Neural-network predictions for real and hypothetical materials:

ML-r²SCAN+rVV10 with HSE06 band edges run on P63/mmc Tl(10-10) on Fm-3m MgO(100), fit 2 (remark: this method failed a lab check) finished: Schottky barrier to the conduction band = 3.54 eV
an ML model of a dielectric-dependent hybrid+SOC run on Y0.5Bi0.5GaO3/KTa0.25Sb0.75O3 on PbTiO3(001) (remark: this method failed a lab check) finished: conduction band step from Y₀.₅Bi₀.₅GaO₃ to KTa₀.₂₅Sb₀.₇₅O₃ = -2.44 eV
ML-r²SCAN run on AcYRuP2 (space group P3m1) finished: E_f = -1.28 eV/atom
ML-HSE06 run on BaSr₃Fe₄Cl₆F₁₈ (space group R3̄m) finished: predicted energy gap = 0.00 eV
ML-r²SCAN run on La₃Fe₂CrO₉ (space group I2₁2₁2₁), neutral oxygen vacancy, μ_O at the O-rich limit finished: formation energy = 4.50 eV
ML-HSE06 run on BaHfN₂ (space group P4/nmm), carbon on the nitrogen site (remark: further charges may be stable) finished: (+/0) level relative to the valence band maximum = 0.39 eV
ML-r²SCAN run on NaH₅P₂O₆ (space group Cc) finished: effective hole mass = 9.2 m_e
ML-r²SCAN run on Ba4N2IBr (space group R-3m), I and Br on each other's sites, charge: 0 finished: formation energy of a close antisite pair = 0.09 eV